Rough figures, taken from calculations and perturbed at random.

Note on Al on Ga's site next to interstitial H in InGaZnO4 (P2/m, an ordered alloy): complex binding energy for neutral defects (isolated defects minus complex) with approximate HSE06 is -0.15 eV.
Approximate r2SCAN (VASP, relaxed) puts the ΔE_seg (bulk reference) for substitutional P on Si site 1 (1 Ni and 3 Si neighbors) in the film of the amorphous Ni0.50Si0.50/Si contact (sample 3) at -1.02 eV.
Our approximate HSE06 estimate of the relative energy (Ga site in the 2nd atomic layer of In0.25Ga0.75As vs. main interface site) for B in place of Ga or In at the interface of In0.25Ga0.75As on GaAs(001) (1.56×10¹⁴ per cm²) is about 0.0 eV.
Q: What is the approximate r2SCAN grain-boundary segregation free energy ΔG_seg for cobalt containing dissolved sulfur at 700 kelvin? A: about -1.1 eV.
What does approximate HSE06 give for the E_mig for 3D diffusion of diffusion of interstitial Mg in corundum Al2O3 (doubly positive)? about 2.5 eV.
If approximate r2SCAN is used for H migration by the interstitial mechanism in La2O3 (P-3m1, hexagonal, charge -1), the resulting migration barrier ΔEm in all three dimensions (upper limit) is about 1.6 eV.
Here the CBO (PdS2 − ZrS2) for PdS2/ZrS2 bilayer is given by approximate r2SCAN+rVV10 with HSE06 band edges as 1.00 eV.
In this work, the (0 1 0) in-plane migration barrier (upper bound) for diffusion of interstitial Pt in ordered ferroelectric Hf0.5Zr0.5O2 (doubly positive) at the approximate r2SCAN level is about 2.35 eV.
For reference, the approximate HSE06 complex binding energy for neutral defects (isolated defects minus complex) for an Al-on-Si substitution paired with a C-on-N substitution (Al_Si–C_N) in sinoite (Si2N2O) is about 0.11 eV.
Next is diffusion of the F_O-V_O complex in monoclinic ZrO2 (triply positive) (remark: The guest and the vacancy have formal charges of one sign, so they may repel, and be kept together only by the definition), where approximate HSE06 puts the migration barrier in the (1 0 0) plane at about 1.51 eV.
The approximate HSE06 + SOC data give the VBO (GaAs − Al0.25Ga0.75As0.4375P0.5625) for GaAs/Al0.25Ga0.75As0.4375P0.5625 on GaAs(110) as 0.27 eV.
The approximate r2SCAN value of the complex binding energy for (F_O-P_Si) (q = +2) from F_O (q = +1) + P_Si (q = +1) (isolated defects minus complex) for a F-on-O substitution paired with a P-on-Si substitution (F_O–P_Si) in sinoite (Si2N2O) is -1.2 eV.
This section concerns indium substituted for germanium or silicon at the interface of Si0.5Ge0.5 grown on Si(110) (1.19×10¹⁴ per cm²) (remark: the alloy is an ordered stand-in), whose total energy with the impurity replacing Si in the interior of Si minus that with it at the main interface site in approximate r2SCAN is 0.2 eV.
At the approximate r2SCAN level, the E_mig for 3D diffusion for diffusion of interstitial H in zincblende BAs (singly positive) is 0.60 eV.
Note that the approximate r2SCAN+rVV10 work of interfacial separation per unit area for a Pd(111)/diamond-structured C(111) stack (remark: this method failed its lab check) is about 2.0 J m-2.
Within approximate HSE06, the complex binding energy for (Si_In-Si_In) (q = +3) from Si_In (q = +1) + Si_In (q = +1) + h⁺ (isolated defects minus complex) for a Si-on-In substitution paired with a Si-on-In substitution (Si_In–Si_In) in cubic In2O3 comes to 0.74 eV.
